Approximate values from a learned model for known or invented materials (not simulated directly)

According to ML-r²SCAN, TaNb5W6 (Immm) has an interband ε2 (5 eV) of 23.0. At the ML-r²SCAN+rVV10 level, SrCu$_7$Si$_2$Sb$_3$ (F$\bar{4}$3m, no. 216) shows an interband ε2 (5 eV) of 8.00. According to ML-r²SCAN, Zr$_7$Sc$_{49}$As$_8$P$_{16}$ (P$\bar{6}$m2, no. 187) has an interband ε2 (5 eV) of 8.8. At the ML-r²SCAN level, Zn$_4$Ga$_8$As$_3$ (I4$_1$/amd, no. 141) shows an interband ε2 (5 eV) of 5.12. At the ML-r²SCAN level, Sc$_2$ZnSbIrPd$_{15}$ (Cmmm, no. 65) shows an interband ε2 (5 eV) of 6.78. At the ML-r²SCAN level, LaCoGe (P2$_1$3, no. 198) shows an interband ε2 (5 eV) of 7.84. According to ML-r²SCAN, Y3ScAl3Cu3Si2 (P4/mmm) has an interband ε2 (5 eV) of 8.8. At the ML-r²SCAN level, CrSb$_2$Pt (P2$_1$2$_1$2, no. 18) shows an interband ε2 (5 eV) of 9.7. At the ML-r²SCAN level, Pd$_2$NiCoAl$_4$ (Amm2, no. 38) shows an interband ε2 (5 eV) of 8.18. According to ML-r²SCAN, La3Zn2Ge3 (Cmcm) has an interband ε2 (5 eV) of 9.2. According to ML-r²SCAN, CaPd$_2$Sb$_2$ (P4/nmm, no. 129) has an interband ε2 (5 eV) of 6.94. According to ML-r²SCAN, HfRh$_2$ (Cmmm, no. 65) has an interband ε2 (5 eV) of 13.6. At the ML-r²SCAN level, Cs$_2$RbAg$_2$F$_7$ (I4/mmm, no. 139) shows an interband ε2 (5 eV) of 0.380. At the ML-r²SCAN level, Zr$_6$Cu$_{16}$Sn$_7$ (Fm$\bar{3}$m, no. 225) shows an interband ε2 (5 eV) of 9.9. At the ML-r²SCAN level, Sc2Rh2In3Al (Cm) shows an interband ε2 (5 eV) of 8.46. At the ML-r²SCAN level, Cr$_7$Si$_2$Sb (I4/mmm, no. 139) shows an interband ε2 (5 eV) of 9.6. At the ML-r²SCAN level, Ca$_3$In$_9$Ag$_2$SnPt$_2$ (P$\bar{1}$, no. 2) shows an interband ε2 (5 eV) of 4.34. According to ML-r²SCAN+rVV10, Ba$_8$As$_4$P$_3$S (R$\bar{3}$m, no. 166) has an interband ε2 (5 eV) of 6.70. According to ML-r²SCAN+rVV10, Y$_6$CoAgBi$_3$ (Immm, no. 71) has an interband ε2 (5 eV) of 8.9. According to ML-r²SCAN, Ba$_2$Cu$_2$Ga$_{15}$ (R$\bar{3}$m, no. 166) has an interband ε2 (5 eV) of 4.34. At the ML-r²SCAN level, Ca$_2$RhCu (Amm2, no. 38) shows an interband ε2 (5 eV) of 3.58. At the ML-r²SCAN+rVV10 level, Pb3Na4Bi4 (Immm) shows an interband ε2 (5 eV) of 4.70. According to ML-r²SCAN, Ti$_4$Ge$_4$SbAsRu (R3m, no. 160) has an interband ε2 (5 eV) of 12.6. At the ML-r²SCAN level, LiMg2 (I4/mmm) shows an interband ε2 (5 eV) of 0.799. At the ML-r²SCAN level, Mn$_8$Nb$_2$Si$_2$Ag$_2$B$_2$Ir$_5$ (P$\bar{4}$m2, no. 115) shows an interband ε2 (5 eV) of 9.8. At the ML-r²SCAN level, Mg$_4$AsGa$_3$ (P4mm, no. 99) shows an interband ε2 (5 eV) of 4.89. According to ML-r²SCAN, Pr$_3$Pt$_5$Zn$_6$ (Immm, no. 71) has an interband ε2 (5 eV) of 7.05. According to ML-r²SCAN, HfNb$_4$GaPt$_{15}$Rh$_3$ (Cm, no. 8) has an interband ε2 (5 eV) of 9.8. According to ML-r²SCAN, NbCr$_2$Fe$_2$WN$_2$ (I$\bar{4}$m2, no. 119) has an interband ε2 (5 eV) of 10.6. According to ML-r²SCAN, Y2Ni2Au (Cmmm) has an interband ε2 (5 eV) of 5.74. According to ML-r²SCAN, Mn$_4$PdZn$_2$Ga (R$\bar{3}$m, no. 166) has an interband ε2 (5 eV) of 8.29. According to ML-r²SCAN+rVV10, BaCa$_3$Cu (Pmn2$_1$, no. 31) has an interband ε2 (5 eV) of 2.29.